{"compound": "Sb3As6Ir2Pt4", "space_group": "I41/amd", "method": "ML-DFT-r2SCAN", "lightness in the CIE L*a*b* color space": 77}
{"compound": "hexagonal Mg3Cu2Ir6Ru", "space_group": "P63/mmc", "method": "ML-DFT-r2SCAN", "lightness in the CIE L*a*b* color space": 85}
{"compound": "tetragonal V3AuMo4", "space_group": "P4/mmm", "method": "ML-DFT-r2SCAN", "lightness in the CIE L*a*b* color space": 83}
{"compound": "tetragonal Ba12Sr3Ca2Al4Au23", "space_group": "I4/mmm", "method": "ML-DFT-r2SCAN", "lightness in the CIE L*a*b* color space": 75}
{"compound": "orthorhombic Ca3Pd4Ga4", "space_group": "Immm", "method": "ML-DFT-r2SCAN", "lightness in the CIE L*a*b* color space": 83}
{"compound": "orthorhombic Zn3In2Pd5Rh5Au5", "space_group": "Pmmm", "method": "ML-DFT-r2SCAN", "lightness in the CIE L*a*b* color space": 81}
{"compound": "monoclinic Mg3PdBi", "space_group": "P21/m", "method": "ML-DFT-r2SCAN", "lightness in the CIE L*a*b* color space": 80}
{"compound": "tetragonal DyEr2Hf15C14", "space_group": "I4mm", "method": "ML-DFT-r2SCAN", "lightness in the CIE L*a*b* color space": 69}